GaBeCuSe₃ in Cm, monoclinic, Nb_Cu / ML-DD-RSH-CAM (remark: further charges may be stable) / transition level ε(+/0) measured from the VBM: 1.58 eV
AuTlS₂ in Cmcm, orthorhombic, F_Au / ML-HSE06 (remark: further charges may be stable) / transition level ε(+/0) measured from the VBM: 0.28 eV
Cd₂HgMgSe₄ in I-42m, tetragonal, As_Cd / ML-r2SCAN+rVV10 with HSE06 band edges (remark: further charges may be stable) / transition level ε(+/0) measured from the VBM: 1.51 eV
CuBSe2 in Pna21, Mg on Cu's site / ML-HSE06 (remark: further charges may be stable) / transition level ε(+/0) measured from the VBM: 2.25 eV
MgZnSe2 in Pmc21, Al on Mg's site / ML-r2SCAN with HSE06 band edges (remark: further charges may be stable) / transition level ε(+/0) measured from the VBM: 2.99 eV
Ga₂AuCuS₄ in Fmm2, orthorhombic, Si_Ga / ML-r2SCAN with HSE06 band edges (remark: further charges may be stable) / transition level ε(+/0) measured from the VBM: 2.05 eV
GeS₂ in I4₁/acd, tetragonal, F_S / ML-r2SCAN+rVV10 with HSE06 band edges (remark: further charges may be stable) / transition level ε(+/0) measured from the VBM: 1.71 eV
SnTiCa₂Si₂O₁₀ in P-1, triclinic, Sb_Sn / ML-HSE06 (remark: further charges may be stable) / transition level ε(+/0) measured from the VBM: 3.94 eV
AgCrO3F in P21, F vacancy / ML-HSE06 (remark: further charges may be stable) / transition level ε(+/0) measured from the VBM: 1.22 eV
La3CuGeSe7 in P63, Sb on Ge's site / ML-r2SCAN+rVV10 with HSE06 band edges (remark: further charges may be stable) / transition level ε(+/0) measured from the VBM: 1.21 eV
YB3O6 in P21/c, Pb on Y's site / ML-DD-RSH-CAM (remark: further charges may be stable) / transition level ε(+/0) measured from the VBM: 1.79 eV
CdGeN₂ in I-42d, tetragonal, Sb_Ge / ML-r2SCAN with HSE06 band edges (remark: further charges may be stable) / transition level ε(+/0) measured from the VBM: 2.02 eV
Al₂NaRbBr₈ in R-3, rhombohedral, Naᵢ / ML-HSE06 (remark: further charges may be stable) / transition level ε(+/0) measured from the VBM: 5.08 eV
C₁₇H₁₅NO₂S in P-1, triclinic, Al_C / ML-r2SCAN with HSE06 band edges (remark: further charges may be stable) / transition level ε(+/0) measured from the VBM: 1.32 eV
MgO in Fm-3m, cubic, Liᵢ / ML-HSE06 (remark: further charges may be stable) / transition level ε(+/0) measured from the VBM: 6.60 eV
SnGe7Te8 in R3m, In on Sn's site / ML-r2SCAN+rVV10 with HSE06 band edges (remark: further charges may be stable) / transition level ε(+/0) measured from the VBM: 0.12 eV
RbSb2O4(PO4) in C2/c, Rb on Sb's site / ML-HSE06 (remark: further charges may be stable) / transition level ε(+/0) measured from the VBM: 1.10 eV
CaZr2TeO8 in Cmmm, F on O's site / ML-HSE06 (remark: further charges may be stable) / transition level ε(+/0) measured from the VBM: 3.04 eV
Al₃GaN₄ in Pm, monoclinic, Ni_Al / ML-HSE06 (remark: further charges may be stable) / transition level ε(+/0) measured from the VBM: 0.36 eV
Mg₆Se₅S in C2/m, monoclinic, F_S / ML-DD-RSH-CAM (remark: further charges may be stable) / transition level ε(+/0) measured from the VBM: 3.17 eV
Pb₂BO₃Br in P321, trigonal, N_O / ML-HSE06 (remark: further charges may be stable) / transition level ε(+/0) measured from the VBM: 0.49 eV
sulvanite-type VCu₃Se₄, Ca_Cu / ML-r2SCAN with HSE06 band edges (remark: further charges may be stable) / transition level ε(+/0) measured from the VBM: 0.77 eV
TaBaF₇ in Pa-3, cubic, Y_Ba / ML-HSE06 (remark: further charges may be stable) / transition level ε(+/0) measured from the VBM: 6.82 eV
In₄AsP₃ in P-43m, cubic, O_P / ML-DD-RSH-CAM (remark: further charges may be stable) / transition level ε(+/0) measured from the VBM: 1.06 eV